Calculated results with some random noise added

sapphire (Al2O3), Ga substituting for Al paired with substitutional Mg on the Al sublattice | approximate HSE06 | +2/+1 level below the conduction band minimum 7.67 eV
polar orthorhombic HfO2, nearest-neighbor pair of a Sr_Hf substitution and C substituting for O | approximate HSE06 (remark: C_O–Sr_Hf(+4) has rearranged away from the named sites; C_O–Sr_Hf(+4) may not be converged) | transition level below conduction band (+4/+1) 3.08 eV
C (Fd-3m), C_i-C_i complex | approximate HSE06 | E_C − ε(+1/0) 5.22 eV
monoclinic ZrO2 (P21/c), Ge occupying one Zr site and La on the Zr sublattice side by side | approximate HSE06 (remark: the host may rearrange around Ge_Zr–La_Zr(+1)) | charge transition level (+1/0) below the conduction band minimum 5.4 eV
α-GaN, As on N's site next to a vacancy of Ga | approximate HSE06 (remark: As_N–v_Ga(0) can rearrange into a lower defect; As_N–v_Ga can rearrange into a lower defect) | 0/-1 transition level relative to the CBM (downward) 1.6 eV